Predictions of a model fitted to DFT for real and hypothetical materials (not calculations):

When AcCu (Pnma) is calculated with ML-r2SCAN meta-GGA, the absorptive part of the interband relative permittivity at 5 eV is 4.90.
We ran ML-r²SCAN+rVV10 and HSE06 on Na6CoTe4 (P63mc) and found that its refractive index (RI) is 2.13.